A fitted model's guesses for real and hypothetical materials (not simulated directly):

With ML-HSE06 hybrid DFT, we obtain for a monoclinic Ca₂MoO₅(010) slab (C2, No. 5) (from the bulk band edges) an ionization potential of 6.6 eV.
With ML-r2SCAN meta-GGA, we obtain for amorphous Si63Ti20Y10Sr7 oxide (remark: a learned potential made the glass) a formation energy of -3.1 eV/atom.
Calculations on Sc3In on In2AsP(110) with ML-r2SCAN meta-GGA yield an interface energy of -1.8 J/m².
Calculations on orthorhombic Rb₂PrCl₅ (Pnma, No. 62) with ML-HSE06 hybrid DFT (remark: 4f levels left out) yield an estimated band gap of 6.0 eV.
Calculations on amorphous germanium-antimony-tellurium (34 at.% Ge, 33 at.% Sb and 33 at.% Te) with ML-r2SCAN+rVV10 (remark: a learned potential made the glass) yield a formation energy of 0.1 eV/atom.
With ML-r2SCAN meta-GGA, we obtain for largely disordered AgOs/amorphous alumina, with 2 O/nm² at the interface (remark: a learned potential made the glass; this method failed a lab check) an effective work function of 4.8 eV.
Calculations on the HfMo₂/beryllium telluride (001) interface with ML-r2SCAN meta-GGA yield an interface energy of 0.9 J/m².
With ML-r2SCAN meta-GGA, we obtain for SrTi2SnO7 (R3m) a static dielectric constant of 46.
Calculations on cubic BaLiAg₆I₉ (Fm3̄m, No. 225) with ML-r2SCAN meta-GGA yield a formation energy of -0.7 eV/atom.
With ML-r2SCAN+rVV10, we obtain for the cubic lanthanum antimonide (100)/orthorhombic Ba₃P₄ (100) interface, lattice match 3 (remark: this method failed a lab check) a work of separation of 0.8 J/m².
With ML-r2SCAN+rVV10 with HSE06 band edges, we obtain for 1L antimony telluride in contact with bismuth (011̄2) (remark: this method failed a lab check) an electron barrier of -0.2 eV.
With ML-r2SCAN+rVV10, we obtain for amorphous germanium-arsenic-sulfur (54 at.% Ge, 18 at.% As and 28 at.% S) (remark: a learned potential made the glass) a density of 4.3 g/cm³.